Surrogate-model predictions

crystal; symmetry; system; method; remark; transition level ε(2+/+) measured down from the CBM [eV]
wurtzite AlN; P63mc; Hf on Al's site next to Mo on Al's site; estimated hybrid DFT (HSE06); shallow levels aren't counted; 2.9